Approximate values: calculated results with some random noise added.

The approximate r²SCAN activation energy of diffusion for Au migration by the vacancy mechanism in Rh (Fm-3m, fcc, on Rh's site, paired with a vacancy of Rh) is 3.54 eV.
Q: What is the approximate PBE0 (0/-) level relative to the valence band maximum for the Be_Ga-Ti_Ga associate in β-Ga2O3? A: about 4.73 eV.
Entry for the F_O-La_Hf associate in hafnon (HfSiO4): approximate HSE (+/0) level relative to the valence band maximum = about 0.14 eV.
The approximate r²SCAN prediction for the change in band lineup (Al0.5Ga0.5As minus GaAs) of Bi_As at the Al0.5Ga0.5As/GaAs(001) interface (1.56·10¹⁴ at./cm²) is about 0.01 eV.
For S_N at the In0.25Ga0.75N/GaN(0001) interface (2.85·10¹⁴ at./cm²), we find the approximate r²SCAN segregation energy from bulk GaN to be about -0.49 eV.
With exchange and correlation described by approximate r2SCAN+rVV10, the separation work for the SnO(001)/SrSnO3(010) interface is about 0.87 J/m2.
The band offset VBM(bottom layer) − VBM(top layer) for a PtSeS/WS2 van der Waals heterostructure (remark: this method failed a lab check: barrier for holes), according to approximate r2SCAN+rVV10 with HSE06 band edges, is 0.9 eV.
Approximate r²SCAN Em (3D, upper bound) for V_N-mediated O_N diffusion in BN (P63/mmc, hexagonal, 2+ charge state) (remark: The guest and the vacancy have formal charges of one sign, so they may repel, and be kept together only by the definition; At the highest saddle the closed shell isn't the lowest electronic state): 6.3 eV.
The approximate r²SCAN maximum saddle-point energy of jumps in which the solute moves for V_Ni-mediated Pt_Ni diffusion in NiSi (Pnma, orthorhombic) is 2.62 eV.
Question: For a-Ti0.50Si0.50/Si interface model 21 with S_Si in plane 3 (site 2, 4 Si in the first shell), what is the change in n-type Schottky barrier height in approximate HSE06 + SOC? Answer: -0.6 eV.
Question: For a film of Ba2OTe(001) on Sb2Te2Se(0001), what is the band offset VBM(film) − VBM(substrate) in approximate r2SCAN+rVV10 with HSE06 band edges? Answer: 0.0 eV.
